Surrogate-model predictions

Within ML-DFT-HSE06, B on Hf's site next to interstitial H in HfZrO4 [Pc] (an ordered alloy) is found to have an E_bind for B(Hf)^{-1} + H(i)^{+1} ⇌ (B(Hf)–H(i))^{0} (energy released on pairing) of 1.3 eV. A Hf(La)-Se(O) pair in hexagonal La2O3 [P-3m1] was studied in ML-predicted DFT-HSE06, where its E_bind for Hf(La)^{+1} + Se(O)^{0} ⇌ (Hf(La)–Se(O))^{+1} (energy released on pairing) equals 0.67 eV. Within ML-estimated DFT-HSE06, a F(O)-Te(O) pair in MgO [Fm-3m] is found to have an E_bind for F(O)^{+1} + Te(O)^{+3} ⇌ (F(O)–Te(O))^{+4} (energy released on pairing) of -0.69 eV. Within ML-estimated DFT-HSE06, a defect pair of Sc on the Si site and a vanadium interstitial in Si2N2O [Cmc2_1] is found to have an E_bind for Fermi energy at the conduction band edge (energy released on pairing) of -0.07 eV. An Au(C)-O(i) pair in 4H-SiC was studied in ML-DFT-HSE06, where its E_bind for Fermi energy at the conduction band edge (energy released on pairing) equals -0.41 eV. Na on W's site next to Nb on W's site in 2H-WS2 [P63/mmc] was studied in surrogate DFT-HSE06, where its E_bind for neutral defects (energy released on pairing) equals 0.29 eV. Within ML-predicted DFT-HSE06, a Cu(Hf)-Cu(i) pair in monoclinic HfO2 is found to have an E_bind for Cu(Hf)^{-1} + Cu(i)^{+2} ⇌ (Cu(Hf)–Cu(i))^{+1} (energy released on pairing) of 1.53 eV. Within ML-predicted DFT-HSE06, a Be(Al)-Te(N) pair in wurtzite AlN is found to have an E_bind for Be(Al)^{-1} + Te(N)^{+1} ⇌ (Be(Al)–Te(N))^{0} (energy released on pairing) of 1.77 eV. Within ML-predicted DFT-HSE06, a K(Ga)-Sc(Ga) pair in wurtzite GaN is found to have an E_bind for neutral defects (energy released on pairing) of 0.18 eV. A Mo(Ga)-O(i) pair in zinc-blende GaAs was studied in ML-DFT-HSE06, where its E_bind for neutral defects (energy released on pairing) equals 0.23 eV. Within ML-predicted DFT-HSE06, Be on Ga's site next to interstitial O in beta-Ga2O3 [C2/m] is found to have an E_bind for Fermi energy at mid-gap (energy released on pairing) of 0.69 eV. Within ML-predicted DFT-HSE06, La on Hf's site next to interstitial Na in HfSiO4 [I41/amd] is found to have an E_bind for La(Hf)^{-1} + Na(i)^{+1} ⇌ (La(Hf)–Na(i))^{0} (energy released on pairing) of 0.5 eV. A Ge(C)-V(C) pair in cubic diamond (C) was studied in estimated DFT-HSE06, where its E_bind for Ge(C)^{0} + V(C)^{-1} ⇌ (Ge(C)–V(C))^{-1} (energy released on pairing) equals 6.71 eV. Within ML-DFT-HSE06, a Cu(Si)-Co(i) pair in diamond cubic Si is found to have an E_bind for Cu(Si)^{-2} + Co(i)^{+1} ⇌ (Cu(Si)–Co(i))^{-1} (energy released on pairing) of 1.4 eV. Within surrogate DFT-HSE06, a Nb(Al)-Mn(i) pair in sapphire (Al2O3) is found to have an E_bind for Nb(Al)^{-1} + Mn(i)^{0} ⇌ (Nb(Al)–Mn(i))^{-1} (energy released on pairing) of 1.61 eV. Hf on Cu's site next to N on O's site in Cu2O [Pn-3m] was studied in ML-estimated DFT-HSE06, where its E_bind for Fermi energy at the conduction band edge (energy released on pairing) equals 0.51 eV. Within ML-predicted DFT-HSE06, Si on La's site next to interstitial Ni in rhombohedral LaAlO3 [R-3c] is found to have an E_bind for Fermi energy at the conduction band edge (energy released on pairing) of 1.71 eV. Within surrogate DFT-HSE06, a Fe(B)-Mg(B) pair in h-BN is found to have an E_bind for Fe(B)^{0} + Mg(B)^{+1} ⇌ (Fe(B)–Mg(B))^{+1} (energy released on pairing) of 1.3 eV. Within ML-predicted DFT-HSE06, a F(Sb)-N(i) pair in zinc-blende GaSb is found to have an E_bind for F(Sb)^{0} + N(i)^{-1} ⇌ (F(Sb)–N(i))^{-1} (energy released on pairing) of 1.19 eV. A Lu(Zn)-Be(i) pair in InGaZnO4 [P2/m] (ordered alloy) was studied in ML-predicted DFT-HSE06, where its E_bind for Fermi energy at mid-gap (energy released on pairing) equals -0.65 eV. Within surrogate DFT-HSE06, a defect pair of Fe on the Zn site and a vanadium interstitial in zinc-blende ZnS [F-43m] is found to have an E_bind for Fe(Zn)^{0} + vanadium(i)^{+1} ⇌ (Fe(Zn)–vanadium(i))^{+1} (energy released on pairing) of 0.52 eV. Within estimated DFT-HSE06, an Al(Ce)-Cl(i) pair in cubic CeO2 is found to have an E_bind for Al(Ce)^{-1} + Cl(i)^{0} ⇌ (Al(Ce)–Cl(i))^{-1} (energy released on pairing) of 1.21 eV. Within estimated DFT-HSE06, a Zr(Si)-Fe(i) pair in quartz (SiO2) [P3_221] is found to have an E_bind for Fermi energy at the valence band edge (energy released on pairing) of 0.42 eV. Within ML-estimated DFT-HSE06, a Be(In)-Sn(In) pair in bixbyite In2O3 [Ia-3] is found to have an E_bind for Fermi energy at the conduction band edge (energy released on pairing) of 0.43 eV. Cl on O's site next to Cl on O's site in alpha-quartz GeO2 [P3121] was studied in ML-predicted DFT-HSE06, where its E_bind for Fermi energy at the conduction band edge (energy released on pairing) equals 0.51 eV. Within surrogate DFT-HSE06, a Mg(Zr)-Mn(Zr) pair in monoclinic ZrO2 [P2_1/c] is found to have an E_bind for Mg(Zr)^{-2} + Mn(Zr)^{0} ⇌ (Mg(Zr)–Mn(Zr))^{-2} (energy released on pairing) of 0.23 eV. Na on Mo's site next to interstitial Be in 2H-MoS2 [P63/mmc] was studied in surrogate DFT-HSE06, where its E_bind for Fermi energy at the valence band edge (energy released on pairing) equals 1.79 eV. A Ca(Ga)-V(Ga) pair in 3C-GaP was studied in ML-predicted DFT-HSE06, where its E_bind for Ca(Ga)^{-1} + V(Ga)^{0} + h⁺ ⇌ (Ca(Ga)–V(Ga))^{0} (energy released on pairing) equals 1.33 eV. Within ML-DFT-HSE06, a F(P)-Si(In) pair in ZB InP is found to have an E_bind for neutral defects (energy released on pairing) of 0.84 eV.